Calculated results with some random noise added

diamond cubic silicon, In substitutional neighboring a S substitutional (In$_\text{Si}$–S$_\text{Si}$) | approximate HSE06 hybrid DFT | E(0/+1) - E$_{VBM}$ 1.21 eV
monoclinic hafnia (P2$_1$/c), Zr-on-Hf substitution neighboring interstitial F (Zr$_\text{Hf}$–F$_\text{i}$) | approximate HSE06 hybrid DFT (remark: Zr_Hf–F_i(+1) can rearrange into a lower defect; the host may rearrange around Zr_Hf–F_i(0); Zr_Hf–F_i can rearrange into a lower defect) | E(0/+1) - E$_{VBM}$ 1.14 eV
wurtzite aluminum nitride, N self-interstitial (N$_\text{i}$) | approximate HSE06 hybrid DFT | E(-3/-1) - E$_{VBM}$ 4.7 eV
wurtzite GaN (P63mc), Fe on Ga's site next to interstitial F | approximate HSE06 hybrid DFT (remark: Fe_Ga–F_i(+1) can rearrange into a lower defect; Fe_Ga–F_i can rearrange into a lower defect) | E(0/+1) - E$_{VBM}$ 0.25 eV
α-aluminum oxide, Mg-on-Al substitution neighboring interstitial Cu (Mg$_\text{Al}$–Cu$_\text{i}$) | approximate HSE06 hybrid DFT (remark: Mg_Al–Cu_i(+2) can rearrange into a lower defect; Mg_Al–Cu_i can rearrange into a lower defect) | E(+1/+2) - E$_{VBM}$ 1.14 eV